# Predictions of a model fitted to DFT for real and hypothetical materials (not calculations)

When Li2Y2FeS5 (C2/m) is calculated with ML-DFT (r2SCAN), the elastic modulus is 86 GPa.
We ran ML-r2SCAN+rVV10 on BiZnSbS (R-3m) and found that its lattice vibrational free energy at 200 K is -11.5 meV atom⁻¹.
When P63/mmc MoTe2(0001) on F-43m InSb(110) is calculated with ML-r2SCAN+rVV10, the interfacial dipole is 0.07 eV.
We ran ML-DFT (r2SCAN) on Sc5Rh6Ga (Cmmm) and found that its absorption cross section per unit volume of a small sphere in water from 400 to 700 nm is 19.5 μm²/μm³.
When a Mo-on-Si substitution in ZnCu2SiTe2S2 (C2) is calculated with ML-hybrid DFT (HSE06) (remark: further charges may be stable), the Ec − ε(+/0) is 1.38 eV.
When ThAs2O7 (Pa-3) is calculated with ML-r2SCAN shifted to the HSE06 gap, the threshold energy for direct absorption of 10 per micrometer is 7.06 eV.
When Mn4CuSr2Si3 (P-4m2) is calculated with ML-DFT (r2SCAN), the vt is 3.18 km s⁻¹.
We ran ML-DFT (r2SCAN) on AlMg2Si (P21/m) and found that its N(EF) is 0.246 per eV per atom.
When As3MnRh4 (R-3m) is calculated with ML-DFT (r2SCAN), the imaginary permittivity ε″ at 633 nm is 20.4.
We ran ML-DFT (r2SCAN) on LaHF10B2 (P21/m) and found that its universal anisotropic index is 2.69.
When MgPd4GaAl2 (R-3m) is calculated with ML-DFT (r2SCAN), the interband ε2 at 2 eV is 1.68.
When CaPuRb2S4 (P2/m) is calculated with ML-r2SCAN+rVV10, the volume per atom is 28.1 A^3/atom.
We ran ML-DFT (r2SCAN) on Y3Co2Te2As4Pd2 (P-62m) and found that its reflectivity (633 nm) is 45.0 %.
We ran ML-r2SCAN+rVV10 and r2SCAN on Ca2ScAlSe5 (Cmc21) and found that its effective e33 along the optimum direction is 0.56 C/m².
We ran ML-r2SCAN+rVV10 on ScBiSe2 (R-3m) and found that its reflectivity (450 nm) is 43.5 %.
When Au3AlTm2Se2S4 (Cmc21) is calculated with ML-DFT (r2SCAN), the polaron-renormalized hole effective mass is 0.89 m₀.